At the ML-r2SCAN+rVV10 level, Y2ZnAs2Se (#186) shows a heat of formation of -1.5 eV atom⁻¹.
At the ML-r2SCAN meta-GGA level, Y2Mn3Fe(01-12) (#166) shows a work function φ of 3.3 eV.
According to ML-r2SCAN meta-GGA, LiPuGaPd2F11 (#62) has an electron band mass of 15 m0.
According to ML-r2SCAN with HSE06 band edges, the c-BN(001)–Pd5B2 interface (remark: this method failed a lab check) has an electron Schottky barrier of 3.0 eV.
According to ML-r2SCAN+rVV10, monolayer ZrSe2 on NbS2 has a Wad (unrelaxed) of 0.3 J/m^2.
At the ML-r2SCAN+rVV10 level, fcc Cu(111) on tetragonal TiAl3(101) (remark: this method failed a lab check) shows a work per unit area to separate the interface into two free surfaces of 3.4 J/m^2.
According to ML-r2SCAN meta-GGA, Na2MnScF7 (#62) has an effective mass of holes of 29 m0.
At the ML-r2SCAN+rVV10 level, Ga2NP(11-20) (#160) shows an IP of 5.5 eV.
At the ML-r2SCAN and r2SCAN+rVV10 level, SrYAgS3 (P21/m) shows a static dielectric constant κ of 14.
According to ML-r2SCAN meta-GGA, BaSrYNbO6 (#216) (remark: without LO-TO splitting) has a highest-frequency Γ mode without LO–TO splitting of 830 1/cm.
According to an ML model of the study of a defect (r2SCAN+rVV10, against HSE06's band edges), interstitial H (H_i) in IrS2 (#14) (remark: further charges may be stable) has a formation energy of the defect with the Fermi level at mid-gap, under growth conditions that favour it of 1.5 eV.
According to ML-r2SCAN meta-GGA, Cl in the Al matrix (T = 750 K) has a Gibbs free energy of grain boundary segregation of -1.4 eV.
At the ML-r2SCAN with HSE06's shift level, Si0.17As0.1Te0.14Se0.59 glass (remark: a learned potential made the glass; this method failed a lab check) shows a predicted optical gap E_opt from Tauc extrapolation of 1.5 eV.
According to ML-DFT (PBEsol), TmAs (#225) has a resistivity ρ at 300 K of 23 micro-ohm cm.
According to an ML model of a dielectric-dependent hybrid + spin-orbit coupling, Ba0.5Sr0.5Hf0.75Ti0.25O3/Pb0.5Ba0.5SnO3, (001) orientation, at the in-plane lattice constant of KNbO3 (remark: this method failed a lab check) has an Ec(Ba0.5Pb0.5SnO3) - Ec(Ba0.5Sr0.5Hf0.75Ti0.25O3) of -1.1 eV.
At the ML-r2SCAN+rVV10 with HSE06 band edges level, Pt(001) on KBr(001) (rock salt structure) shows an electron Schottky barrier of 2.7 eV.